Output of a DFT surrogate for real and hypothetical materials (not simulated directly).

ML-r²SCAN run on rhombohedral Sr2La2ZnW2Se12 (R-3) (remark: without LO-TO splitting) finished: highest optical phonon frequency at Γ = 269 cm^-1
ML-r²SCAN run on orthorhombic CrThSe3 (Pnma) (remark: without LO-TO splitting) finished: highest optical phonon frequency at Γ = 246 cm^-1
ML-r²SCAN run on orthorhombic MgGa2Se4 (Pnma) (remark: without LO-TO splitting) finished: highest optical phonon frequency at Γ = 322 cm^-1
ML-r²SCAN run on orthorhombic KSi3As2P (Pbam) (remark: without LO-TO splitting) finished: highest optical phonon frequency at Γ = 504 cm^-1
ML-r2SCAN+U run on tetragonal CaYMo2O8 (I-4) (remark: without LO-TO splitting) finished: highest optical phonon frequency at Γ = 869 cm^-1
ML-r2SCAN+U run on monoclinic Ca2PZrO6 (P21/c) (remark: without LO-TO splitting) finished: highest optical phonon frequency at Γ = 876 cm^-1
ML-r2SCANh run on Mg3HgSe4 (P-43m) (remark: without LO-TO splitting) finished: highest optical phonon frequency at Γ = 297 cm^-1
ML-r²SCAN run on tetragonal Na3O(NO2) (I4cm) (remark: without LO-TO splitting) finished: highest optical phonon frequency at Γ = 1508 cm^-1